Formula & Space group & Case & Theory & Remark & Result \\
\hline
hexagonal Ga2Sr2Ge2O & P63/mmc, no. 194 & - & ML-hybrid DFT (HSE06) & - & estimated E_gap 0.59 eV \\
GaSb0.3125P0.6875/GaAs heterojunction (substrate: GaSb(110)) & - & - & ML-HSE06 + SOC & this method failed a lab check & VBO (GaP0.6875Sb0.3125 relative to GaAs) 0.09 eV \\
tetragonal lanthanum titanium boride (LaTi2B2) & I4/mmm, no. 139 & - & ML-DFT (r2SCAN) & - & resistivity ρ at 300 K 37.4 μΩ cm \\
YZn12 on AlAs(001) & - & - & ML-r2SCAN with HSE06 band edges & this method failed a lab check & electron barrier height 0.76 eV \\
pyrite CoS2(100) on top of cubic CdTe(110) & - & - & ML-r2SCAN+rVV10 with HSE06 band edges & this method failed a lab check & electron barrier height 0.46 eV \\
hexagonal Ni & P63/mmc, no. 194 & dilute solid solution of barium & ML-DFT (r2SCAN) & - & enthalpy of solution from the pure element 4.79 eV \\
amorphous I2O5 on GaN & - & - & ML-r2SCAN with hybrid band edges & a learned potential made the glass; this method failed a lab check & electron tunneling barrier 1.02 eV \\
Be3Ga2Th3O12 & Ia-3d & - & ML-DFT (r2SCAN) & - & rigidity modulus 97 GPa \\
In0.3125Ga0.6875As0.4375P0.5625/In0.125Ga0.875As0.625P0.375 heterojunction (substrate: Si0.25Ge0.65625Sn0.09375(110)) & - & - & ML-HSE06 + SOC & this method failed a lab check & CBO (In0.125Ga0.875As0.625P0.375 relative to In0.3125Ga0.6875As0.4375P0.5625) -0.01 eV \\
orthorhombic Fe3CrTi3P7O29 (201) surface & Pmmn, no. 59 & - & ML-r2SCAN+U+rVV10 & - & ionisation energy 6.84 eV \\
Pb(111)–1L-α-In2Se3 (octahedral In down) interface & - & - & ML-r2SCAN+rVV10 with HSE06 band edges & this method failed a lab check & electron barrier height -0.53 eV \\
orthorhombic BiCu3Ga5SbSe2S10 & Pmn21, no. 31 & - & ML-DFT (r2SCAN) & - & conduction-band effective mass 0.88 m₀ \\
a-Ga7Ge64Te11S18 & - & - & ML-r2SCAN+rVV10 & a learned potential made the glass & Young's modulus E 59 GPa \\
a-Ge25Sb25Te9Se41 & - & - & ML-r2SCAN+D3 & a learned potential made the glass & energy of formation (E_form) -0.09 eV per atom \\
rhombohedral Hf3SAl8 & R3m, no. 160 & - & ML-DFT (r2SCAN) & - & estimated E_gap 0.00 eV \\
La4Dy2SbCl4O9 & P21 & - & ML-r2SCAN, quasi-harmonic to first order & - & average linear CTE at 300 K (r2SCAN) 10.8 ×10⁻⁶ K⁻¹ \\
orthorhombic Ag2GeO3 & P212121, no. 19 & substitutional nitrogen on the oxygen site & ML-hybrid DFT (HSE06) & further charges may be stable & charge-state transition level (0/-1) referenced to the VBM 0.98 eV \\
triclinic In6Zn15AlLiTe26 (212) surface & P-1, no. 2 & from the bulk band edges & ML-r2SCAN+rVV10 & - & ionisation energy 5.40 eV \\
orthorhombic copper platinum sulfide (CuPtS2) & Pmna, no. 53 & - & ML-DFT (r2SCAN) & - & rigidity modulus 26.0 GPa \\
orthorhombic intermetallic PtSc & Cmc21, no. 36 & - & ML-r2SCAN, from the Fermi surface & - & mean free-carrier plasma frequency ω_pl 3.75 eV \\
trigonal nickel titanium sulfide (NiTi3S6) & P31m, no. 157 & - & ML-DFT (r2SCAN) & - & resistivity ρ at 300 K 105 μΩ cm \\
triclinic Si2BO4N (001) surface & P-1, no. 2 & - & ML-r2SCAN+rVV10 & - & ionisation energy 7.42 eV \\
orthorhombic sodium lanthanum silver telluride (NaLa2AgTe4) & P21212, no. 18 & vacant sodium site & ML-r2SCAN+rVV10 with HSE06 band edges & further charges may be stable & charge-state transition level (0/-1) referenced to the VBM 0.02 eV \\
amorphous Si62Te24Se14 & - & - & ML-r2SCAN with HSE06's shift & a learned potential made the glass; this method failed a lab check & estimated Tauc gap 1.25 eV \\